formula; symmetry; functional; estimated bandgap [eV]
SrCeS3; Pnma, no. 62; ML-DD-r²SCANH with spin-orbit coupling; 2.04
Ca4N2BrH; R-3m, no. 166; ML-HSE06; 3.31
MnAg2TiO4; C2/c, no. 15; ML-HSE06; 1.99
NiZrSnSe3; Cmcm, no. 63; ML-HSE06; 0.14
Na2Li2OsO6; P-31m, no. 162; ML-HSE06; 2.40
Y8Si2Ni15Te6S32; P63/mmc; ML-HSE06; 0.84
Ga2Ge2O7; P21/c; ML-HSE06; 4.54
BeCdSn2P4; Cm, no. 8; ML-HSE06; 1.24